A fitted model's guesses for real and hypothetical materials.

| formula | symmetry | functional | electron effective mass along c [m₀] |
|---|---|---|---|
| hexagonal RaMnH9 | #194 | ML-r2SCAN | 0.79 |
| Cs2Sr2BiAsO6 | P21 | ML-r2SCAN | 1.69 |
| triclinic Ba8Sb3Te2P3N8 | #2 | ML-r²SCAN+rVV10 | 1.11 |
| orthorhombic Fr2CeS3 | #62 | ML-r²SCAN+rVV10 | 33 |
| In2HgSeBr2 | Cmc21 | ML-r²SCAN+rVV10 | 0.45 |
| orthorhombic NaNiPO4 (sodium nickel orthophosphate) | #43 | ML-r²SCAN+U | 13.4 |
| triclinic KRbV2F12 | #2 | ML-r2SCAN | 18.4 |
| KLi6AgSe4 | Ibam | ML-r2SCAN | 0.33 |
| rhombohedral Cu3CrO6 | #148 | ML-r2SCAN | 3.2 |
| rhombohedral Ba8As3NCl4 | #166 | ML-r²SCAN+rVV10 | 0.53 |
| tetragonal CsNaMg2P2 | #99 | ML-r²SCAN+rVV10 | 0.35 |
| TlMnV3O9 | Pnma | ML-r²SCAN+U | 10.9 |
| NaTmS2 | R-3m | ML-r2SCAN | 0.67 |
| Ra3SrGe2O6 | P-3m1 | ML-r2SCAN | 2.09 |
| orthorhombic Sr2YAlS5 | #36 | ML-r2SCAN | 0.82 |
| rhombohedral Na2TeI6 | #148 | ML-r²SCAN+rVV10 | 1.81 |
| trigonal CsSrInBr6 | #163 | ML-r²SCAN+rVV10 | 1.35 |
| NaZnPSe4 | I-4 | ML-r²SCAN+rVV10 | 1.17 |
| orthorhombic Y3BiO6 | #36 | ML-r²SCAN+rVV10 | 1.59 |
| trigonal Ba8Y3Sn3BiSb4O29 | #143 | ML-r²SCAN+rVV10 | 0.87 |
| Sb2TeO4 | I4/m | ML-r2SCAN | 0.47 |
| Mg2In2Te5 | P-3m1 | ML-r2SCAN | 0.175 |
| orthorhombic CaAg2SiSe4 | #23 | ML-r2SCAN | 0.31 |
| orthorhombic KBePO4 (potassium beryllium phosphate) | #33 | ML-r2SCAN | 0.53 |
| ScAlBr6 | R-3 | ML-r2SCAN | 8.7 |
| trigonal RbY3(SeO3)2F6 | #164 | ML-r2SCAN | 6.7 |
| RbTlLi2Se2 | Amm2 | ML-r²SCAN+rVV10 | 0.72 |
| tetragonal Ag2ZnSiSe4 | #121 | ML-r²SCAN+rVV10 | 0.156 |
| orthorhombic SrGa2O4 (strontium gallate) | #40 | ML-r2SCAN | 0.39 |
| orthorhombic ZrIn2Ni6O12 | #62 | ML-r2SCAN | 1.36 |
| tetragonal CdSiAlS4 | #82 | ML-r2SCAN | 0.77 |
| orthorhombic KNa2Tc3Cl15 | #42 | ML-r2SCAN | 10.7 |